Machine-learning estimates, not calculations

When a Sc–Be defect pair (ScSi–BeC) in 4H-SiC is calculated with surrogate hybrid DFT (HSE06), the pairing energy (neutral pair from neutral constituents, energy released on pairing) is 1.71 eV. We ran ML-predicted hybrid DFT (HSE06) on a vacancy–Sc defect pair (VGa–ScGa) in zinc-blende GaSb in F-43m, cubic and found that its pairing energy ((Sc(Ga)–v(Ga))^2- formed from Sc(Ga)^0 + v(Ga)^2-, energy released on pairing) is 0.16 eV. When Nb on Si's site next to Sn on Si's site in alpha-quartz SiO2 in P3221 is calculated with ML-predicted hybrid DFT (HSE06), the pairing energy ((Nb(Si)–Sn(Si))^0 formed from Nb(Si)^0 + Sn(Si)^0, energy released on pairing) is 0.23 eV. When a Be–Te defect pair (Be(i)–Te(O)) in cubic Sc2O3 is calculated with surrogate hybrid DFT (HSE06), the pairing energy ((Te(O)–Be(i))^4+ formed from Te(O)^2+ + Be(i)^2+, energy released on pairing) is -0.59 eV. We ran ML-estimated hybrid DFT (HSE06) on a F–S defect pair (F(i)–S(C)) in C in Fd-3m, cubic and found that its pairing energy ((S(C)–F(i))^1+ formed from S(C)^2+ + F(i)^1-, energy released on pairing) is 2.75 eV. We ran ML-hybrid DFT (HSE06) on Mo on Ga's site next to P on O's site in β-Ga2O3 in C2/m and found that its pairing energy (neutral pair from neutral constituents, energy released on pairing) is 1.47 eV. We ran ML-predicted hybrid DFT (HSE06) on a complex of vanadium in an interstitial position and a Fe substitutional on Ti in rutile TiO2 and found that its pairing energy ((Fe(Ti)–vanadium(i))^1+ formed from Fe(Ti)^1- + vanadium(i)^2+, energy released on pairing) is 0.54 eV. When Hf on Ga's site next to interstitial N in wurtzite GaN in P63mc is calculated with ML-estimated hybrid DFT (HSE06), the pairing energy (neutral pair from neutral constituents, energy released on pairing) is 2.07 eV.